Estimates, from a fitted model

ML-estimated volume per atom V₀ [Å³]:
Ta7B6C3 10.4
Pb3SeO6 (P2_1/m) 17.2
NiKAsH12O10 9.5
Ni6Te3Cl2O12 13.8
Na3Co0.25Cu0.75O2 15.2
Mo2LiPO9 12.9
V4Sn3B2 14.4
K4WNa3O14 15.3